According to ML-r2SCAN with hybrid band edges, amorphous ScInO3 on 4H-SiC (remark: a learned potential made the glass; this method failed a lab check) has an electron barrier of -1.2 eV.
According to ML-r2SCAN with hybrid band edges, Ge0.8Zn0.2O1.8/4H-SiC (remark: a learned potential made the glass; this method failed a lab check) has an electron barrier of -0.3 eV.
According to ML-r2SCAN with hybrid band edges, Y2Se3/AlGaAs2 (remark: a learned potential made the glass; this method failed a lab check) has an electron barrier of 0.7 eV.
At the ML-r2SCAN with hybrid band edges level, Ba0.6Hf0.4O1.4/4H-SiC (remark: a learned potential made the glass; this method failed a lab check) shows an electron barrier of 0.2 eV.
At the ML-r2SCAN with hybrid band edges level, Al0.7La0.3S1.5/GaN (remark: a learned potential made the glass; this method failed a lab check) shows an electron barrier of 1.7 eV.
According to ML-r2SCAN with hybrid band edges, Hf0.8Ti0.2O1.71N0.19/InGaP2 (remark: a learned potential made the glass; this method failed a lab check) has an electron barrier of 1.3 eV.
According to ML-r2SCAN with hybrid band edges, Hf0.6B0.4O1.1N0.47/4H-SiC (remark: a learned potential made the glass; this method failed a lab check) has an electron barrier of 0.8 eV.
According to ML-r2SCAN with hybrid band edges, La0.8Nb0.2O1.7/1L WSe2 (remark: a learned potential made the glass; this method failed a lab check) has an electron barrier of 2.7 eV.
According to ML-r2SCAN with hybrid band edges, BO1.09N0.27/4H-SiC (remark: a learned potential made the glass; this method failed a lab check) has an electron barrier of 3.5 eV.
According to ML-r2SCAN with hybrid band edges, La0.8Zr0.2O1.6/3C-SiC (remark: a learned potential made the glass; this method failed a lab check) has an electron barrier of 2.9 eV.
According to ML-r2SCAN with hybrid band edges, Sc0.9Be0.1O1.45/GaN (remark: a learned potential made the glass; this method failed a lab check) has an electron barrier of 1.8 eV.
According to ML-r2SCAN with hybrid band edges, amorphous Sc0.7Al0.3O1.5 on monolayer WS2 (remark: a learned potential made the glass; this method failed a lab check) has an electron barrier of 2.3 eV.